{"compound": "amorphous SiO2/HfO2 with an oxide layer of 75% Sm and 25% Y", "method": "ML-DFT (r2SCAN)", "remark": "a learned potential made the glass; this method failed a lab check; the HfO2 is largely crystalline", "threshold shift [V]": -0.477}
{"compound": "amorphous SiO2–HfO2 dielectric stack incorporating a layer of Ge–Al–O with cation fractions of 75% Ge and 25% Al", "method": "ML-DFT (r2SCAN)", "remark": "a learned potential made the glass; this method failed a lab check; the HfO2 is largely crystalline", "threshold shift [V]": 0.022}
{"compound": "amorphous SiO2–HfO2 dielectric stack incorporating a layer of Pr–Al–O with cation fractions of 75% Pr and 25% Al", "method": "ML-DFT (r2SCAN)", "remark": "a learned potential made the glass; this method failed a lab check; the HfO2 is largely crystalline", "threshold shift [V]": -0.479}
{"compound": "amorphous SiO2–HfO2 dielectric stack incorporating a layer of Ta–Tl–O with cation fractions of 50% Ta and 50% Tl", "method": "ML-DFT (r2SCAN)", "remark": "a learned potential made the glass; this method failed a lab check; the HfO2 is largely crystalline", "threshold shift [V]": -0.667}